Throughout this document, values are a machine-learned model's estimates of what the named functional would produce, not calculations or measurements. Some random noise has been added.

Modelling an extra Sc atom between lattice sites at the interface between TixSi1−xO2 (x = 0.8) and SiGe (001) (remark: an idealized interface; a learned potential made the glass) with ML-predicted r2SCAN, one finds that the dopant segregation energy (positive if the dopant prefers the semiconductor interior to every interface site) is -4.86 eV.
At the ML-predicted r2SCAN level, the segregation energy (final minus initial energy as the dopant leaves the semiconductor interior for the best interface site) for Te on a host lattice site placed at the Os-on-Si (110) interface (remark: an idealized interface) is -1.5 eV.
If ML-predicted r2SCAN is used for the Co/Si (001) heterointerface hosting substitutional B on the Si site (remark: an idealized interface), the resulting interfacial dopant segregation energy is -1.55 eV.
The segregation energy that ML-predicted r2SCAN assigns to one Au atom in an interstitial position in the interfacial region of ScSi/SiGe (001) (remark: an idealized interface) is -2.7 eV.
Based on ML-predicted r2SCAN, the interfacial segregation energy (energy at the preferred interface site, taking the semiconductor interior as zero) for interstitial Au at the interface between Ti and Si (001) (remark: an idealized interface) is estimated at -2.73 eV.
The minimum segregation energy (interface minus semiconductor interior, at the most favourable site) obtained with ML-predicted r2SCAN for the BaSi/Ge (111) heterointerface hosting Pd at an interstitial site (remark: an idealized interface) is about -2.07 eV.
